Estimates for ideal, clean interfaces

the LaMg2(111) (Fd-3m)/Ru(10-10) (P63/mmc) interface was studied in ML-r²SCAN+rVV10, where its work of separation equals 3.8 J/m².